Values estimated by a neural network (not simulated directly):

| Crystal | Space group | Theory | ε_2 at 3 eV excluding the intraband (Drude) term |
|---|---|---|---|
| Y4SiGe2 | #122 | ML-r²SCAN | 10.9 |
| Sc2Co5CuB2 | P4/mbm | ML-r²SCAN | 15.3 |
| MgCu3 | #59 | ML-r²SCAN | 6.77 |
| Sr2AuGa4Ge3 | P4mm | ML-r²SCAN | 17.0 |